| Formula | Symmetry | Case | Method | Result |
|---|---|---|---|---|
| Cu₂CdSnSe₂S₂ | No. 5 | temperature: 300 | ML-r2SCAN meta-GGA | r2SCAN-BTE orientationally averaged lattice thermal conductivity at 300 K in the isotopically pure limit 4.5 W/mK |
| YHS | No. 194 | temperature: 300 | ML-r2SCAN+rVV10 | r2SCAN-BTE orientationally averaged lattice thermal conductivity at 300 K in the isotopically pure limit 23.1 W/mK |
| CuNi₂(SbO₄)₂ | No. 2 | at 300 K | ML-r2SCAN meta-GGA | monoisotopic lattice thermal conductivity 11.5 W/mK |
| TaNbCu₆Te₄Se₄ | No. 35 | at 300 K | ML-r2SCAN meta-GGA | monoisotopic lattice thermal conductivity 4.3 W/mK |
| BaV(PO4)2 | P-1 | at 300 K | ML-r2SCAN+U | monoisotopic lattice thermal conductivity 2.26 W/mK |
| AgTm(SeO₄)₂ | No. 85 | at 300 K | ML-r2SCAN meta-GGA | monoisotopic lattice thermal conductivity 1.45 W/mK |
| Cr2S3 | Pbcn | temperature: 300 | ML-r2SCAN+rVV10 | r2SCAN-BTE orientationally averaged lattice thermal conductivity at 300 K in the isotopically pure limit 15.6 W/mK |
| Cs₂BeSiTe₄ | No. 15 | temperature: 300 | ML-r2SCAN meta-GGA | r2SCAN-BTE orientationally averaged lattice thermal conductivity at 300 K in the isotopically pure limit 0.37 W/mK |
| Ta₂Mn₂Al₂In₂O₁₅ | No. 2 | at 300 K | ML-r2SCAN meta-GGA | monoisotopic lattice thermal conductivity 4.9 W/mK |
| LiAlInAgSe3S | P-1 | at 300 K | ML-r2SCAN meta-GGA | monoisotopic lattice thermal conductivity 1.37 W/mK |
| TiFeRhAl | No. 216 | at 300 K | ML-r2SCAN meta-GGA | monoisotopic lattice thermal conductivity 42 W/mK |
| ZnPd3O7 | R-3 | temperature: 300 | ML-r2SCAN meta-GGA | r2SCAN-BTE orientationally averaged lattice thermal conductivity at 300 K in the isotopically pure limit 44 W/mK |